Estimates for ideal, clean interfaces

MgPd (111) (Pm$\bar{3}$m)/ZnS (0001)A (P6$_{3}$mc) [4H polytype] interface
functional: ML-estimated r2SCAN+rVV10
remark: this method failed a lab check: work of separation
work of separation W$_{sep}$: 1.59 J/m^2

Na$_{2}$PtO$_{2}$ (010) (Immm)/SrPo (100) (Fm$\bar{3}$m) interface
functional: ML-estimated r2SCAN+rVV10
work of separation W$_{sep}$: 0.75 J/m^2

HfSiS (001) (P4/nmm)/TbZn (100) (Pm$\bar{3}$m) interface
functional: ML-estimated r2SCAN+rVV10
work of separation W$_{sep}$: 2.29 J/m^2

Pm-3m ScPt3(111) on P3121 GaPO4(0001)
functional: ML-estimated r2SCAN+rVV10
remark: this method failed a lab check: work of separation
work of separation W$_{sep}$: 2.25 J/m^2

Al (100) (Fm$\bar{3}$m)/Sr$_{3}$P$_{2}$O$_{8}$ (0001) (R$\bar{3}$m) interface
functional: ML-estimated r2SCAN+rVV10
remark: this method failed a lab check: work of separation
work of separation W$_{sep}$: 0.33 J/m^2

ZnSnP$_{2}$ (110) (I$\bar{4}$2d)/ZnSe (110) (F$\bar{4}$3m) interface
functional: ML-estimated r2SCAN+rVV10
work of separation W$_{sep}$: 1.44 J/m^2

P3121 IrGe4(10-11) on Fm-3m PbF2(110)
functional: ML-estimated r2SCAN+rVV10
remark: this method failed a lab check: work of separation
work of separation W$_{sep}$: 0.44 J/m^2

PtAl (110) (P2$_{1}$3)/Rh (111) (Fm$\bar{3}$m) interface
functional: ML-estimated r2SCAN+rVV10
work of separation W$_{sep}$: 3.83 J/m^2

CuS$_{2}$ (110) (Pa$\bar{3}$)/BaMgF$_{4}$ (010) (Cmc2$_{1}$) interface
functional: ML-estimated r2SCAN+rVV10
remark: this method failed a lab check: work of separation
work of separation W$_{sep}$: 0.32 J/m^2

LaRh$_{2}$ (111) (Fd$\bar{3}$m)/BaO$_{2}$ (001) (I4/mmm) interface
functional: ML-estimated r2SCAN+rVV10
remark: this method failed a lab check: work of separation
work of separation W$_{sep}$: 2.8 J/m^2

Ni$_{2}$Ge (100) (Pnma)/FeCo (110) (Pm$\bar{3}$m) interface
functional: ML-estimated r2SCAN+rVV10
work of separation W$_{sep}$: 3.5 J/m^2

Y$_{3}$Ge$_{5}$ (010) (Fdd2)/GeS (100) (Pnma) interface
functional: ML-estimated r2SCAN+rVV10
remark: this method failed a lab check: work of separation
work of separation W$_{sep}$: 0.68 J/m^2

HoHg (111) (Pm$\bar{3}$m)/Pd (100) (Fm$\bar{3}$m) interface
functional: ML-estimated r2SCAN+rVV10
work of separation W$_{sep}$: 4.03 J/m^2

P4/mbm Nb3B2(100) on P-3m1 CaCd2Sb2(10-11)
functional: ML-estimated r2SCAN+rVV10
remark: this method failed a lab check: work of separation
work of separation W$_{sep}$: 2.01 J/m^2

CuInS$_{2}$ (103) (I$\bar{4}$2d)/CaCl$_{2}$ (100) (Pnnm) interface
functional: ML-estimated r2SCAN+rVV10
work of separation W$_{sep}$: 0.73 J/m^2

Mo$_{2}$GaC (0001) (P6$_{3}$/mmc)/CaI$_{2}$ (0001) (P$\bar{3}$m1) interface
functional: ML-estimated r2SCAN+rVV10
remark: this method failed a lab check: work of separation
work of separation W$_{sep}$: 0.35 J/m^2

Im-3m W(110) on Pmn21 AgCu2PS4(010)
functional: ML-estimated r2SCAN+rVV10
remark: this method failed a lab check: work of separation
work of separation W$_{sep}$: 2.45 J/m^2

Im-3m W(100) on Fm-3m PbSe(111)
functional: ML-estimated r2SCAN+rVV10
remark: this method failed a lab check: work of separation
work of separation W$_{sep}$: 2.68 J/m^2

MoS$_{2}$ (0001) (R3m)/Na$_{2}$O (110) (Fm$\bar{3}$m) interface
functional: ML-estimated r2SCAN+rVV10
work of separation W$_{sep}$: 0.4 J/m^2

MgF$_{2}$ (110) (P4$_{2}$/mnm)/DyNiSb (110) (F$\bar{4}$3m) interface
functional: ML-estimated r2SCAN+rVV10
work of separation W$_{sep}$: 0.96 J/m^2

ScRh$_{3}$ (111) (Pm$\bar{3}$m)/W$_{5}$Si$_{3}$ (101) (I4/mcm) interface
functional: ML-estimated r2SCAN+rVV10
work of separation W$_{sep}$: 4.75 J/m^2

Ti$_{6}$O (0001) (P$\bar{3}$1c)/YCo$_{5}$ (11$\bar{2}$1) (P6/mmm) interface
functional: ML-estimated r2SCAN+rVV10
work of separation W$_{sep}$: 4.53 J/m^2

Pm-3m NiAl(110) on Fm-3m Al(110)
functional: ML-estimated r2SCAN+rVV10
work of separation W$_{sep}$: 2.92 J/m^2

Ni (100) (Fm$\bar{3}$m)/SrTe (100) (Fm$\bar{3}$m) interface
functional: ML-estimated r2SCAN+rVV10
remark: this method failed a lab check: work of separation
work of separation W$_{sep}$: 1.47 J/m^2